Surrogate-model predictions

{"compound": "Ca (001)/YSi (111)", "method": "ML-predicted r2SCAN+rVV10", "remark": "this method has passed no lab check, and failed one on pairs that react", "W_sep [J m⁻²]": 1.28}
{"compound": "Na (111) on FeSn (0001)", "method": "ML-predicted r2SCAN+rVV10", "W_sep [J m⁻²]": 1.58}
{"compound": "Sn (110) on Cs2O (10-14)", "method": "ML-predicted r2SCAN+rVV10", "remark": "this method failed a lab check: work of separation", "W_sep [J m⁻²]": 0.83}
{"compound": "NdPt2 (100) on TiTc (100)", "method": "ML-predicted r2SCAN+rVV10", "W_sep [J m⁻²]": 4.1}
{"compound": "ZnAl2Se4 (100) on SrBi2Ta2O9 (100)", "method": "ML-predicted r2SCAN+rVV10", "W_sep [J m⁻²]": 1.05}
{"compound": "PmPo (100) on PaAs2 (001)", "method": "ML-predicted r2SCAN+rVV10", "W_sep [J m⁻²]": 1.09}
{"compound": "Ta3B2 (100) on ZnCl2 (110)", "method": "ML-predicted r2SCAN+rVV10", "remark": "this method failed a lab check: work of separation", "W_sep [J m⁻²]": 1.72}
{"compound": "HoAs (100) on NiB (111)", "method": "ML-predicted r2SCAN+rVV10", "W_sep [J m⁻²]": 1.75}
{"compound": "Na (111) on CuAl (10-1)", "method": "ML-predicted r2SCAN+rVV10", "W_sep [J m⁻²]": 1.32}
{"compound": "BaSiF6 (11-20) on ZnAl2S4 (111)", "method": "ML-predicted r2SCAN+rVV10", "W_sep [J m⁻²]": 0.62}
{"compound": "TaTe2 (20-1) on PrMg2 (111)", "method": "ML-predicted r2SCAN+rVV10", "W_sep [J m⁻²]": 1.61}
{"compound": "BaMoO3 (111) on AlInP2 (100) [zincblende (110)]", "method": "ML-predicted r2SCAN+rVV10", "remark": "this method failed a lab check: work of separation", "W_sep [J m⁻²]": 1.86}
{"compound": "Y3Ge5 (001) on ZrSe3 (001)", "method": "ML-predicted r2SCAN+rVV10", "remark": "this method failed a lab check: work of separation", "W_sep [J m⁻²]": 0.44}
{"compound": "tetragonal MoO2 (101) on Ru (10-11)", "method": "ML-predicted r2SCAN+rVV10", "W_sep [J m⁻²]": 3.11}
{"compound": "Sr (111)/SrO (001)", "method": "ML-predicted r2SCAN+rVV10", "remark": "this method failed a lab check: a work of adhesion's change between two substrates", "W_sep [J m⁻²]": 0.58}
{"compound": "ScPt3 (100) on AuSn4 (010)", "method": "ML-predicted r2SCAN+rVV10", "W_sep [J m⁻²]": 2.83}
{"compound": "FeB (110) on TiTc (100)", "method": "ML-predicted r2SCAN+rVV10", "W_sep [J m⁻²]": 4.75}
{"compound": "W2C (010) on Nb4O5 (100)", "method": "ML-predicted r2SCAN+rVV10", "W_sep [J m⁻²]": 4.39}
{"compound": "HfW2 (110) on Y2BiO2 (001)", "method": "ML-predicted r2SCAN+rVV10", "W_sep [J m⁻²]": 3.08}
{"compound": "Fm-3m Ag(100) on Pa-3 MgTe2(100)", "method": "ML-predicted r2SCAN+rVV10", "remark": "this method failed a lab check: work of separation", "W_sep [J m⁻²]": 0.82}
{"compound": "ZrSi (001) on trigonal GeO2 (10-10)", "method": "ML-predicted r2SCAN+rVV10", "remark": "this method failed a lab check: work of separation", "W_sep [J m⁻²]": 2.89}
{"compound": "KZnF3 (110) on AlP (110)", "method": "ML-predicted r2SCAN+rVV10", "W_sep [J m⁻²]": 1.55}
{"compound": "Fm-3m Cu(111) on I41md TaP(001)", "method": "ML-predicted r2SCAN+rVV10", "W_sep [J m⁻²]": 4.22}
{"compound": "NiSi2 (110) on SiC (110) [F-43m]", "method": "ML-predicted r2SCAN+rVV10", "remark": "this method failed a lab check: work of separation", "W_sep [J m⁻²]": 2.54}